ML-DFT (r2SCAN) predicts that the (1-10) surface of Br11CuV6O24 (P1) has a surface energy of 0.16 J/m².